# Neural-network predictions for possibly hypothetical materials

Y3HfNb2Al2 [P2_1/m, no. 11] | ML-r2SCAN, quasi-harmonic to first order | mean linear thermal expansion coefficient at 300 K from r2SCAN: 8.7 10⁻⁶/K
(110) K3TaSe4 surface [I-43m, no. 217] | ML-r2SCAN+rVV10 | ionization potential (IP): 4.28 eV
(11-21) RaAl2Se4 surface [P-31m, no. 162] | ML-r2SCAN | ionization potential (IP): 5.58 eV
SrHfSnS5 [P21], (100) surface | ML-optB86b-vdW | surface energy per unit area: 0.40 J m-2
P0.74Sr0.26O2.11 glass | ML-r2SCAN+rVV10 (remark: a learned potential made the glass) | formation energy per atom (E_form): -2.62 eV per atom
ordered Cd0.5Zn0.5CaSe2 [I-4, no. 82] | ML-r2SCAN+rVV10 | predicted energy gap: 2.41 eV
RbYCdSe3 [Cmcm, no. 63] | ML-r2SCAN+rVV10 | m_e*: 0.47 m_e
Nd6SiGe2O15 [P-4m2, no. 115] | ML-r2SCAN (remark: without LO-TO splitting) | highest Γ-point phonon frequency: 916 1/cm
YSbSiO6 [P-31c, no. 163] | ML-r2SCAN, quasi-harmonic to first order | mean linear thermal expansion coefficient at 300 K from r2SCAN: 4.2 10⁻⁶/K
Sr2Co4Y3Si [P-4m2, no. 115] | ML-r2SCAN | shear modulus: 23.8 GPa
P63/mmc Ti2AlC(0001) on P63/m Si3N4(0001) | ML-r2SCAN+rVV10 with HSE06 band edges (remark: this method failed a lab check) | n-type Schottky barrier height: 3.47 eV
HgCdTe2(100) [zincblende (110)]/AgInO2(01-12) heterostructure | ML-r2SCAN+rVV10 with HSE06 band edges | VBO (HgCdTe2 relative to AgInO2): 1.23 eV
Ba7Ca7Cu16Ni2O32 [Fmm2] | ML-r2SCAN+U | bulk modulus: 109 GPa
Te2Pt6W [Cc, no. 9] | ML-r2SCAN | predicted energy gap: 0.00 eV
Zr0.53Mg0.17Ge0.15Si0.15O1.83 glass | ML-r2SCAN with HSE06's shift (remark: a learned potential made the glass; this method failed a lab check) | predicted Tauc gap energy E_T: 5.37 eV
amorphous Al53B39La8 oxynitride with 32% N | ML-r2SCAN (remark: a learned potential made the glass) | low-frequency dielectric constant: 9.1
Li2Mg2W2O9 [P-3c1, no. 165], F incorporated on the O sublattice | ML-r2SCAN with HSE06 band edges (remark: further charges may be stable) | (+/0) donor level above the valence band: 4.00 eV
Na3Sr2In4Ge4As5 [P21/c] | ML-r2SCAN+rVV10 | ΔH_f: -0.53 eV per atom
In0.125Al0.1875Ga0.6875N/AlN on AlN(0001) | ML-HSE06 + spin-orbit coupling (remark: this method failed a lab check) | CBO (AlN relative to In0.125Al0.1875Ga0.6875N): 1.62 eV
ordered Ga0.25Al0.75As [P-43m, no. 215], Zn incorporated on the Al sublattice, in the growth that favours it most | ML-r2SCAN with HSE06 band edges (remark: further charges may be stable) | formation energy (E_F = E_g/2): 0.02 eV
Ti6O(0001)/CsS(010) stack | ML-r2SCAN+rVV10 with HSE06 band edges (remark: this method failed a lab check) | n-type Schottky barrier height: 1.63 eV
ordered Rb0.5K0.5FeS2 [C2, no. 5] | ML-r2SCAN+rVV10 | effective mass (holes): 1.54 m_e
XeBr2 [P21/c], Xe on Br's site | ML-HSE06 (remark: further charges may be stable) | (+/0) donor level above the valence band: 0.50 eV
CdTe(110)/Nb2O5(100) heterostructure | ML-r2SCAN+rVV10 with HSE06 band edges | VBO (CdTe relative to Nb2O5): 3.08 eV